Estimates for ideal, clean interfaces

According to ML-r2SCAN+rVV10, Cs$_{2}$HgO$_{2}$(101) covered by TiO$_{2}$(100) [P4$_{2}$/mnm] has an ideal work of separation (W$_{sep}$) of 0.3 J/m^2. At the ML-r2SCAN+rVV10 level, W$_{2}$C(010) covered by LiPb(10$\bar{1}$1) shows an ideal work of separation (W$_{sep}$) of 2.62 J/m^2. At the ML-r2SCAN+rVV10 level, Immm Nb3B4(001) on P43212 ZnP2(001) (remark: this method failed a lab check: work of separation) shows an ideal work of separation (W$_{sep}$) of 2.09 J/m^2. At the ML-r2SCAN+rVV10 level, TiAl(101) covered by hexagonal C(0001) shows an ideal work of separation (W$_{sep}$) of 0.65 J/m^2. At the ML-r2SCAN+rVV10 level, ZrS$_{3}$(001) covered by BaPd(010) (remark: this method failed a lab check: work of separation) shows an ideal work of separation (W$_{sep}$) of 1.21 J/m^2. According to ML-r2SCAN+rVV10, Pm-3m RuAl(100) on Fm-3m LaP(100) (remark: this method failed a lab check: work of separation) has an ideal work of separation (W$_{sep}$) of 4.38 J/m^2. According to ML-r2SCAN+rVV10, Fm-3m Rb2S(111) on P63mc ZnO(10-10) has an ideal work of separation (W$_{sep}$) of 0.69 J/m^2. At the ML-r2SCAN+rVV10 level, the Pt(001)–MoO$_{3}$(100) interface (remark: this method failed a lab check: a work of adhesion's change between two substrates) shows a separation work of 0.81 J/m^2. At the ML-r2SCAN+rVV10 level, YGe$_{3}$(010) covered by β-W(100) shows an ideal work of separation (W$_{sep}$) of 4.13 J/m^2. According to ML-r2SCAN+rVV10, I4/mcm Ir3Si(101) on Fm-3m Pt(100) has an ideal work of separation (W$_{sep}$) of 4.66 J/m^2. According to ML-r2SCAN+rVV10, WN(10$\bar{1}$2) covered by HoTe(100) has an ideal work of separation (W$_{sep}$) of 2.33 J/m^2. At the ML-r2SCAN+rVV10 level, Ge(100) covered by BiTi$_{8}$O$_{7}$(010) (remark: this method failed a lab check: work of separation) shows an ideal work of separation (W$_{sep}$) of 1.7 J/m^2. According to ML-r2SCAN+rVV10, P63/mmc Sr(0001) on Im-3m Mo(110) has an ideal work of separation (W$_{sep}$) of 2.08 J/m^2. According to ML-r2SCAN+rVV10, Pd$_{7}$Se$_{2}$(10$\bar{1}$) covered by Pd$_{4}$S(100) has an ideal work of separation (W$_{sep}$) of 2.92 J/m^2. At the ML-r2SCAN+rVV10 level, Ca$_{3}$Ti$_{2}$O$_{7}$(100) covered by Hf(0001) (remark: this method failed a lab check: work of separation) shows an ideal work of separation (W$_{sep}$) of 1.97 J/m^2. At the ML-r2SCAN+rVV10 level, RuO$_{2}$(100) covered by Ru(10$\bar{1}$1) shows an ideal work of separation (W$_{sep}$) of 3.06 J/m^2. According to ML-r2SCAN+rVV10, SiTe$_{2}$(10$\bar{1}$0) covered by VTc(111) has an ideal work of separation (W$_{sep}$) of 3.14 J/m^2. According to ML-r2SCAN+rVV10, La$_{2}$GeI$_{2}$(0001) covered by TaC(100) (remark: this method failed a lab check: work of separation) has an ideal work of separation (W$_{sep}$) of 0.44 J/m^2. According to ML-r2SCAN+rVV10, Na$_{3}$P(10$\bar{1}$0) covered by TiSi$_{2}$(010) [Cmcm] (remark: this method failed a lab check: work of separation) has an ideal work of separation (W$_{sep}$) of 0.88 J/m^2. According to ML-r2SCAN+rVV10, CdCl$_{2}$(0001) covered by trigonal La$_{2}$O$_{3}$(0001) has an ideal work of separation (W$_{sep}$) of 0.37 J/m^2. At the ML-r2SCAN+rVV10 level, NaAlF$_{4}$(010) covered by InGaSb$_{2}$(112) [zincblende (110)] shows an ideal work of separation (W$_{sep}$) of 0.19 J/m^2. According to ML-r2SCAN+rVV10, Cr$_{3}$C$_{2}$(001) covered by Mg(10$\bar{1}$1) has an ideal work of separation (W$_{sep}$) of 2.6 J/m^2. According to ML-r2SCAN+rVV10, NaLuS$_{2}$(0001) covered by In$_{2}$Si$_{2}$O$_{7}$(110) has an ideal work of separation (W$_{sep}$) of 0.56 J/m^2. According to ML-r2SCAN+rVV10, Ba$_{5}$Ta$_{4}$O$_{15}$(0001) covered by CsCuO(110) has an ideal work of separation (W$_{sep}$) of 0.62 J/m^2. At the ML-r2SCAN+rVV10 level, CuAu(101) covered by NbO(100) shows an ideal work of separation (W$_{sep}$) of 3.05 J/m^2. According to ML-r2SCAN+rVV10, AgLaOS(102) covered by TiN(100) (remark: this method failed a lab check: work of separation) has an ideal work of separation (W$_{sep}$) of 1.22 J/m^2. According to ML-r2SCAN+rVV10, SrGa$_{4}$(103) covered by fcc Co(111) has an ideal work of separation (W$_{sep}$) of 2.78 J/m^2. According to ML-r2SCAN+rVV10, HfH2(101) [I4/mmm] on K2PtCl4(201) [P4/mmm] (remark: this method failed a lab check: work of separation) has an ideal work of separation (W$_{sep}$) of 0.4 J/m^2. At the ML-r2SCAN+rVV10 level, ferroelectric orthorhombic ZrO$_{2}$(100) covered by NiSb$_{2}$(010) (remark: this method failed a lab check: work of separation) shows an ideal work of separation (W$_{sep}$) of 0.42 J/m^2. At the ML-r2SCAN+rVV10 level, Pnma ZrGe(110) on Fm-3m YSe(100) shows an ideal work of separation (W$_{sep}$) of 1.33 J/m^2. According to ML-r2SCAN+rVV10, Cmcm Y3Ge4(001) on I4/mcm Nb5Si3(100) has an ideal work of separation (W$_{sep}$) of 2.68 J/m^2. At the ML-r2SCAN+rVV10 level, InTaO$_{4}$(010) covered by Nb$_{3}$B$_{4}$(001) (remark: this method failed a lab check: work of separation) shows an ideal work of separation (W$_{sep}$) of 3.04 J/m^2.